Formula	Space group	System	Functional	Remark	Result
CrP2S7Tl	C2, No. 5	-	ML-r²SCAN	-	electronic permittivity by r2SCAN 5.9
Ba2S4Ti	P21/m, No. 11	F(S)	ML-HSE	further charges may be stable	transition level above valence band (+1/0) 2.4 eV